Machine-learning estimates, not calculations

compound & method & remark & separation work [J m-2] \\
\hline
Hf2S(0001) with a PtIn2(111) overlayer & ML-predicted r²SCAN+rVV10 & - & 2.9 \\
Li3As(0001) with a Mo2N(100) overlayer & ML-predicted r²SCAN+rVV10 & this method failed a lab check: work of separation & 1.4 \\
Sb2Se3(100) with a TiGa3(001) overlayer & ML-predicted r²SCAN+rVV10 & this method failed a lab check: work of separation & 1.2 \\
ZnCr2O4(110) with a NbFeSb(110) overlayer & ML-predicted r²SCAN+rVV10 & - & 2.5 \\